Surrogate-model predictions

diamond cubic Si (Fd-3m), C on Si's site next to interstitial Mn
functional: ML-predicted HSE
remark: shallow levels aren't counted
transition level above valence band (+2/+1): 0.25 eV

α-quartz SiO2 (P3221), Cu on Si's site next to N on O's site
functional: surrogate HSE
remark: shallow levels aren't counted
transition level above valence band (0/-1): 2.56 eV

beta-Ga2O3 (C2/m), Ag on Ga's site next to Ge on Ga's site
functional: surrogate HSE
remark: shallow levels aren't counted
transition level above valence band (0/-1): 1.58 eV

monoclinic HfO2 (P21/c), Si on Hf's site next to interstitial Mn
functional: ML-predicted HSE
remark: shallow levels aren't counted
transition level above valence band (+1/0): 3.66 eV